Values estimated by a neural network for real and hypothetical materials.

Crystal; Theory; Remark; Electron injection barrier [eV]
monolayer ZrNCl on PtTe; ML-r2SCAN+rVV10 with HSE06 band edges; this method failed a lab check; 0.29
Fe(110)/1L GeS junction; ML-r2SCAN+rVV10 with HSE06 band edges; this method failed a lab check; 1.09
monolayer MoTe2 on In(101); ML-r2SCAN+rVV10 with HSE06 band edges; this method failed a lab check; 0.36
Sn(101)/1L α-In2Se3 (octahedral In down) junction; ML-r2SCAN+rVV10 with HSE06 band edges; this method failed a lab check; -0.46
Mo(110)/1L α-In2Se3 (octahedral In down) junction; ML-r2SCAN+rVV10 with HSE06 band edges; this method failed a lab check; 0.19
Td-WTe2/1L h-BN junction; ML-r2SCAN+rVV10 with HSE06 band edges; this method failed a lab check; 3.49
Ir(100)/1L α-In2Se3 (tetrahedral In down) junction; ML-r2SCAN+rVV10 with HSE06 band edges; this method failed a lab check; 0.12
TaSe2/1L arsenene junction; ML-r2SCAN+rVV10 with HSE06 band edges; this method failed a lab check; 1.68